Surrogate-model predictions

Compound  Theory  Remark  Work of separation (WoS) [J/m^2]
Pm-3m LuPd(100) on R-3 BaSnF6(11-20)  surrogate r2SCAN+rVV10  this method failed a lab check: work of separation  3.7
Pa-3 RuTe2(110) on Cmcm NaAlF4(010)  surrogate r2SCAN+rVV10  -  0.2